compound & symmetry & functional & conduction-band spin-splitting constant α [eV Å] \\
\hline
C16H14ZnN6S4 & P-1, no. 2 & ML-r2SCAN with spin–orbit coupling & 0.000 \\